Within ML-r2SCAN with HSE06 band edges, a Mg-on-Cu substitution (Mg_Cu) in YCuO2 (space group #166) (remark: further charges may be stable) is found to have a transition level above valence band (+1/0) of 2.5 eV.

A lead dopant on a samarium site in BaSm2PtO5 (space group P4/mbm) was studied in ML-HSE06 (remark: further charges may be stable; 4f levels left out), where its transition level above valence band (+1/0) equals 0.7 eV.

Se on N's site in BaMg3TiN4 (space group Cm) was studied in ML-DD-RSH-CAM (remark: further charges may be stable), where its transition level above valence band (+1/0) equals 3.0 eV.

Within ML-HSE06, H in an interstitial position (H_i) in Ga2SbSe4 (space group #126) (remark: further charges may be stable) is found to have a transition level above valence band (+1/0) of 1.3 eV.